Predictions of a model fitted to DFT for real and hypothetical materials (not calculations).

ML-r²SCAN+rVV10 run on Ag(111) (Fm-3m)/MgS(100) (Fm-3m) interface (remark: this method failed a lab check) finished: ideal work of separation = 0.68 J m⁻²